Q: What does ML-HSE06 give for a selenium substitutional on arsenic (Se_As) in Ba2SrAs4 (No. 43) (remark: further charges may be stable)?
A: The (+/0) donor level above the valence band is 0.5 eV.